All values below are estimates from a machine-learned model of what the named method would give, not calculations or measurements. Some random noise has been added.

When titanium-site gallium next to oxygen-site bromine in anatase TiO2 (I41/amd, tetragonal) is treated with ML-estimated HSE, the pairing energy (neutral defects, energy released on pairing) is about 4.1 eV.
The binding energy (positive if they attract) (between neutral defects) obtained with ML-estimated HSE for O on C's site next to Sn on Si's site in 4H-SiC (P63mc) is 1.12 eV.
Method: ML-estimated HSE; property: pairing energy for neutral pair from neutral constituents (positive if bound); structure: an Ag substitutional on Ga next to interstitial S in zinc blende GaP; value: 0.82 eV.
At the ML-estimated HSE level, the association energy (neutral pair from neutral constituents, positive = bound) for Pd incorporated on the Si sublattice next to Ag incorporated on the Si sublattice (Pd_Si–Ag_Si) in 3C-SiC (F-43m) is about 0.5 eV.
The ML-estimated r²SCAN prediction for the segregation energy per dopant atom of Zr$_5$Si$_3$ on Ge(110) with the C_Ge substitutional defect at the interface (remark: an idealized interface) is about -0.6 eV.
The predicted segregation energy per atom (most stable interface position minus a position inside the semiconductor) for the Zr_i defect at the interface between Cu (fcc) and Si(100) (remark: an idealized interface), using ML-estimated r²SCAN, is -2.11 eV.
The binding energy (neutral pair from neutral constituents, positive means attraction) obtained with ML-estimated HSE for Mnᵢ-Zr_{Ge} in zincblende Si₀.₅Ge₀.₅ (F4̄3m, #216, atomically ordered alloy) is about 0.9 eV.
Density functional theory with ML-estimated HSE puts the binding energy (energy released on pairing) for neutral defects for an iron–vacancy defect pair (Fe$_\text{i}$–V$_\text{Si}$) in 3C-SiC (F$\bar{4}$3m) at 8.0 eV.
ML-estimated HSE E<sub>b</sub> for neutral defects (positive if bound) for a pair made of selenium substituting for oxygen and a hydrogen interstitial defect in α-quartz GeO<sub>2</sub> (P3<sub>1</sub>21): -0.69 eV.
With ML-estimated r²SCAN, the bulk-to-interface segregation energy for the iron interstitial at the Sr$_5$Ge$_3$/Si(110) interface (remark: an idealized interface) is -1.5 eV.
The table lists the ML-estimated r²SCAN dopant segregation energy (best interface site relative to the semiconductor interior, negative if the interface is preferred) for interstitial titanium at the CaO/Si(100) interface (remark: an idealized interface; a learned potential made the glass) as about -0.49 eV.
Evaluating the pairing energy for neutral defects (> 0 is attractive) for the (Ti_{Be} + Fe_{i}) complex in wurtzite BeO with ML-estimated HSE gives -0.23 eV.
At the ML-estimated HSE level, the binding energy of the complex (positive means attraction) for neutral defects for interstitial Pd next to interstitial Pd in zinc-blende SiGe (F-43m, an ordered alloy) is 0.9 eV.
